Estimates, from a fitted model

For each compound: ML-estimated formation enthalpy [eV atom⁻¹]; ML-estimated volume per atom [Å³]
strontium plutonate (SrPuO₃) | -3.4 15.48
Np2O3 | -3.4 14.80
Ce₁₆.₃₈U₀.₀₄Si₄ | -0.37 29.6
SnTh | -0.70 30.4
UCu | 0.03 18.37
Pt₆Th | -0.61 17.43
Gd₂Na₂O₇U | -3.2 14.42
Ga₃Pu₃Y₅ | -0.45 26.0